Formula & Theory & Work of separation without relaxation [J/m^2] \\
\hline
Y(10-10)–monolayer h-BN interface & ML-r2SCAN+rVV10 & 0.82 \\
TaC(100)–monolayer WSSe (S side down) interface & ML-r2SCAN+rVV10 & 0.67 \\
Mo(111)–monolayer BiOCl interface & ML-r2SCAN+rVV10 & 0.76 \\
monolayer GaSe on Bi(0001) & ML-r2SCAN+rVV10 & 0.23 \\